Predictions of a model fitted to DFT for possibly hypothetical materials (not first-principles results).

| crystal | symmetry | system | theory | formation energy [eV] |
|---|---|---|---|---|
| Ba₂CuFeO₃Se | P4/nmm, no. 129 | neutral Ba vacancy (VBa), Ba-rich | ML-r²SCAN | 5.01 |
| NiSnAs | P2₁/c, no. 14 | neutral As vacancy (VAs), As-rich | ML-r²SCAN+rVV10 | 1.99 |
| Ba5Sn13 | Cccm | neutral Sn vacancy, Sn-rich | ML-r²SCAN | 0.27 |
| Ti₂Sn | P6₃/mmc, no. 194 | neutral Ti vacancy (VTi), Ti-rich | ML-r²SCAN | 1.20 |